Estimated by a model fitted to DFT

HfSiO4 [I41/amd], Al on Si's site next to Sn on Si's site | estimated HSE (remark: shallow levels aren't counted) | transition level below conduction band (+1/0) 6.89 eV
rhombohedral LaAlO₃, Se_O–Cu_Al | estimated HSE (remark: shallow levels aren't counted) | transition level below conduction band (+5/+4) 5.3 eV
CuAu-I ordered InGaAs2 [P-4m2], Br on As's site next to In on As's site, an ordered alloy | ML-HSE (remark: shallow levels aren't counted) | transition level below conduction band (+1/0) 0.44 eV
alpha-quartz GeO2 [P3121], Fe on Ge's site next to Fe on Ge's site | ML-predicted HSE (remark: shallow levels aren't counted) | transition level below conduction band (+2/+1) 4.99 eV